Machine-learning estimates, not calculations

{"compound": "2H-tungsten disulfide", "system": "Re-for-W substitution next to a Si-for-W substitution", "method": "surrogate HSE06", "Eb for Re_W (q = +1) + Si_W (q = -2) → (Re_W-Si_W) (q = -1) (isolated defects minus complex) [eV]": 0.96}
{"compound": "indium oxide (In2O3)", "space_group": "Ia-3", "system": "migration of the H interstitial, bixbyite, q=+1", "method": "surrogate HSE06", "migration barrier [eV]": 0.98}
{"compound": "HZO (HfZrO4)", "space_group": "Pc", "system": "Sr-for-Hf substitution next to a Sr-for-Zr substitution, chemically ordered alloy", "method": "ML-predicted HSE06", "Eb for Sr_Hf (q = +1) + Sr_Zr (q = +1) → (Sr_Hf-Sr_Zr) (q = +2) (isolated defects minus complex) [eV]": 0.61}
{"compound": "molybdenite (molybdenum disulfide)", "space_group": "P6_3/mmc", "system": "Ni-for-Mo substitution next to a Se-for-S substitution", "method": "estimated HSE06", "Eb for n-type limit, EF = Ec (isolated defects minus complex) [eV]": 0.03}